Learned estimates of DFT results for known or invented materials

When SrZnO2 (Pnma) is calculated with ML-DFT-r2SCAN (remark: without LO-TO splitting), the highest Γ-point phonon frequency is 616 1/cm.
When RuW$_2$O$_6$ (Fm-3m) is calculated with ML-DFT-r2SCAN, the G-modulus is 143 GPa.
We ran ML-r²SCAN with HSE06 band edges on the point defect $\mathrm{Mg_{Li}}$ in Li$_3$YS$_3$ (R-3) (in the growth environment that most promotes this defect) (remark: further charges may be stable) and found that its midgap formation energy is -0.5 eV.
When Ba$_3$MoN$_4$ (Pnma) is calculated with ML-DFT-r2SCAN, the G-modulus is 23 GPa.
When Ag with O in solid solution (900 K) is calculated with ML-DFT-r2SCAN, the GB segregation free energy is -0.3 eV.
We ran ML-DFT-r2SCAN on Cs$_3$VO$_2$(SO$_4$)$_2$ (P2$_1$) and found that its static relative permittivity is 6.1.
When ZrRh2Al9 (R-3m) is calculated with ML-DFT-r2SCAN, the direction-averaged coefficient of linear thermal expansion (CLTE) at 300 K is 10 ×10⁻⁶ K⁻¹.
When Fd-3m MgAl$_2$O$_4$(100) on top of I4$_1$/amd BaCu$_2$O$_2$(001) is calculated with ML-r²SCAN+rVV10 with HSE06 band edges, the hole barrier from MgAl$_2$O$_4$ into BaCu$_2$O$_2$ is -2.8 eV.
When a-SiLaYON (24.1 at.% Si, 6.2 at.% La, 6.2 at.% Y, 56.5 at.% O and 7 at.% N) is calculated with ML-r²SCAN+rVV10 (remark: a learned potential made the glass), the E is 88 GPa.
We ran ML-DFT-r2SCAN on Sr2Sc2B4O11 (P-1) and found that its electronic part of the relative permittivity at the r²SCAN level is 3.2.
When Y$_3$InTe$_3$IrO$_{16}$ (P-1) is calculated with ML-DFT-HSE06, the optical permittivity ε$_{opt}$ is 4.3.
When Si$_{63}$Li$_{34}$Mo$_3$ glass is calculated with ML-DFT-r2SCAN (remark: a learned potential made the glass), the formation energy E$_f$ is 0.0 eV/atom.
We ran ML-DFT-HSE06 on Pb19SnO20 (P4) and found that its estimated E$_g$ is 2.1 eV.
We ran ML-r²SCAN+rVV10 on a (211)-oriented Zn$_2$SeS surface (P-4m2) and found that its VBM depth below vacuum is 6.1 eV.
When amorphous In97Cu3 oxide is calculated with ML-DFT-r2SCAN (remark: a learned potential made the glass), the static dielectric constant ε$_0$ is 16.
When C$_{12}$H$_{10}$F$_2$N$_2$S$_2$ (Cc) is calculated with ML-r²SCAN+rVV10, the effective mass of electrons is 5 mₑ.
When the Na/β-Ga$_2$O$_3$(-201) metal-semiconductor junction is calculated with ML-DFT-r2SCAN, the areal energy density of the interface is -2.6 J m⁻².
We ran ML-DFT-r2SCAN on Sc$_4$NiCu$_3$ (P4/mmm) and found that its G-modulus is 44 GPa.
We ran ML-r²SCAN with HSE06 band edges on the point defect $\mathrm{Vac_{O}}$ in LaInO$_3$ (lanthanum indate) (P6$_3$cm) (in the growth environment that most promotes this defect) (remark: further charges may be stable) and found that its midgap formation energy is -0.5 eV.
We ran ML-DFT-r2SCAN on Tl$_2$Hg$_3$Te$_4$ (C2/c) and found that its effective mass of electrons is 0.26 mₑ.
When RbTl$_2$PO$_4$ (Pmn2$_1$) is calculated with ML-r²SCAN+rVV10, the hole mass is 0.8 mₑ.
When Fe$_{63}$B$_{25}$Te$_{12}$ glass is calculated with ML-DFT-r2SCAN (remark: a learned potential made the glass), the material density is 7.1 g cm⁻³.
We ran ML-DFT-r2SCAN on the NbNi$_3$/AlAs(001) metal-semiconductor junction and found that its areal energy density of the interface is 1.0 J m⁻².
We ran ML-DFT-r2SCAN on the Al$_2$O$_3$–Mo$_3$Ni interface, with 4.5 O/nm² at the interface (remark: a learned potential made the glass; this method failed a lab check) and found that its effective work function is 4.6 eV.
We ran an ML model of a learned potential on amorphous Ge20Mg12As12S47Se9 and found that its mass density ρ$_m$ is 3.1 g cm⁻³.
We ran ML-HSE06+SOC on the In$_{0.1875}$Al$_{0.8125}$As$_{0.25}$Sb$_{0.75}$/AlAsSb (50% Sb) heterojunction grown on GaP$_{0.3125}$Sb$_{0.6875}$(001) (remark: this method failed a lab check) and found that its electron barrier from In$_{0.1875}$Al$_{0.8125}$As$_{0.25}$Sb$_{0.75}$ into AlAs$_{0.5}$Sb$_{0.5}$ is 0.0 eV.
When Se on Po's site in Cs6Po2Se (Immm) is calculated with ML-r²SCAN+rVV10 with HSE06 band edges (remark: further charges may be stable), the acceptor ionization energy (0/1-) is 2.5 eV.
We ran ML-HSE06+SOC on the AlGaAs (93.75% Al)/GaAsP (12.5% P) heterojunction grown on Al$_{0.25}$Ga$_{0.75}$As(001) (remark: this method failed a lab check) and found that its electron barrier from Al$_{0.9375}$Ga$_{0.0625}$As into GaAs$_{0.875}$P$_{0.125}$ is -0.1 eV.
We ran ML-HSE06+SOC on the GaAs/Si heterojunction grown on Ge(110) (remark: this method failed a lab check) and found that its electron barrier from GaAs into Si is -0.4 eV.
When a (110)-oriented Sr$_2$CaPd$_3$O$_6$ surface (Fmmm) (from the bulk band edges) is calculated with ML-DFT-HSE06, the VBM depth below vacuum is 4.3 eV.
When Ca$_3$La$_2$Ga$_5$ (Cmcm) is calculated with ML-DFT-r2SCAN, the G-modulus is 29 GPa.
We ran ML-DFT-HSE06 on ClSiS$_3$ (P-31m) and found that its E$_f$ is -0.6 eV/atom.